TlNbOI4 (C2/m, monoclinic); ML-DFT-HSE06; predicted lowest direct bandgap including spin-orbit interaction 0.9 eV
SrBiSe2I (Cmcm, orthorhombic); ML-GW (G0W0 from r²SCAN); predicted lowest direct bandgap including spin-orbit interaction 1.8 eV
Cs2KLi2ReO6 (P-1, triclinic); ML-DFT-HSE06; predicted lowest direct bandgap including spin-orbit interaction 3.8 eV
K4Na2CdTe4I4Cl3 (P21/c); ML-DFT-HSE06; predicted lowest direct bandgap including spin-orbit interaction 1.2 eV
ordered K0.8Rb0.2Br (Immm, orthorhombic); ML-r²SCAN+rVV10; predicted lowest direct bandgap including spin-orbit interaction 4.8 eV
Sc3Al4Ge6P3Se13S3 (Pm, monoclinic); ML-DFT-HSE06; predicted lowest direct bandgap including spin-orbit interaction 1.5 eV
Rb4Hg8Se3S9 (Ibam, orthorhombic); ML-r²SCAN+rVV10; predicted lowest direct bandgap including spin-orbit interaction 1.9 eV
Fr2CdCuF6 (I4/mmm, tetragonal); ML-DFT-HSE06; predicted lowest direct bandgap including spin-orbit interaction 4.1 eV
BeVInN6O18 (C2221, orthorhombic); ML-DFT-r2SCAN; predicted lowest direct bandgap including spin-orbit interaction 1.4 eV
Na4YbSi2Te6 (C2, monoclinic); ML-r²SCAN+rVV10; predicted lowest direct bandgap including spin-orbit interaction 0.4 eV
AsHTeS (P-1); ML-r²SCAN+rVV10; predicted lowest direct bandgap including spin-orbit interaction 1.3 eV
NaPaSnO5 (C2/c); ML-DFT-HSE06; predicted lowest direct bandgap including spin-orbit interaction 4.8 eV
K6PoS2 (P31m, trigonal); ML-r²SCAN+rVV10; predicted lowest direct bandgap including spin-orbit interaction 1.3 eV
Ac2SnAt2 (R-3m, rhombohedral); ML-DFT-HSE06; predicted lowest direct bandgap including spin-orbit interaction 0.7 eV
C15H15N5O2 (P-1, triclinic); ML-DFT-HSE06; predicted lowest direct bandgap including spin-orbit interaction 3.2 eV
PbAsO2Cl (P212121, orthorhombic); ML-DFT-HSE06; predicted lowest direct bandgap including spin-orbit interaction 4.0 eV
SrYCuS3 (P21/m, monoclinic); ML-DFT-r2SCAN; predicted lowest direct bandgap including spin-orbit interaction 1.0 eV
ErLa2O4Cl (P4/mmm); ML-DFT-HSE06 (remark: 4f levels left out); predicted lowest direct bandgap including spin-orbit interaction 5.1 eV
Li3Ni2PO6 (P-1); ML-DFT-HSE06; predicted lowest direct bandgap including spin-orbit interaction 4.5 eV
C5H7N3S (P21/c); ML-DFT-r2SCAN; predicted lowest direct bandgap including spin-orbit interaction 3.4 eV
Ba6La8V12Ge3O51 (P-1); ML-DFT-r2SCAN; predicted lowest direct bandgap including spin-orbit interaction 1.7 eV
Sr3As2Te2S4 (R-3m, rhombohedral); ML-DFT-HSE06; predicted lowest direct bandgap including spin-orbit interaction 1.1 eV
Li4Tl3Sb2Br12Cl (P1, triclinic); ML-r²SCAN+rVV10; predicted lowest direct bandgap including spin-orbit interaction 2.7 eV
C14H18Cl2I2Rh2 (P-1); ML-DFT-HSE06; predicted lowest direct bandgap including spin-orbit interaction 3.1 eV
Li2BaPbO4 (I-42m); ML-DFT-r2SCAN; predicted lowest direct bandgap including spin-orbit interaction 2.3 eV
Fr2CaSn2S4 (C2/m, monoclinic); ML-DFT-HSE06; predicted lowest direct bandgap including spin-orbit interaction 1.6 eV
CsInHf7O16 (P1); ML-DFT-HSE06; predicted lowest direct bandgap including spin-orbit interaction 5.3 eV
RbPt(HF2)F4 (C2); ML-DFT-HSE06; predicted lowest direct bandgap including spin-orbit interaction 4.4 eV
KBaAgSnSe4 (P-1); ML-DFT-r2SCAN; predicted lowest direct bandgap including spin-orbit interaction 1.5 eV
AlP2 (P21/c); ML-DFT-HSE06; predicted lowest direct bandgap including spin-orbit interaction 1.7 eV
Be2SnSiN4 (I-4, tetragonal); ML-DFT-HSE06; predicted lowest direct bandgap including spin-orbit interaction 4.0 eV
C10H14MnO9 (P-1, triclinic); ML-DFT-HSE06; predicted lowest direct bandgap including spin-orbit interaction 3.9 eV